crystal  space group  system  method  result
Cu3Zn6Sc3LaSr2  P3m1  -  ML-DFT (r2SCAN)  spin polarisation at Fermi level 7 %
BeGeB2O6  R-3  absolute temperature 300 K  ML-r²SCAN+U  tunnelling percent of conductivity 1.2
Y2TaPt7P3  I-4m2  -  ML-DFT (r2SCAN)  cohesive energy with spin-orbit coupling 5.83 eV/atom
Ca2MgAg5  I4/mmm  -  ML-DFT (r2SCAN)  interband ε2 (5 eV) 3.68
GeSe  Pnma  -  ML-r²SCAN and r²SCAN+rVV10  refractive index 3.53
Po2CaBi  P4/mmm  -  ML-r²SCAN+rVV10  universal anisotropy index 4.0
CsNa4Ag3F12  Im-3  -  ML-DFT (r2SCAN)  magnetic moment 0.091 μB/atom
Zr2Sc3Cu5  R32  -  ML-DFT (r2SCAN)  sunlight absorbed by an opaque piece 42.8 %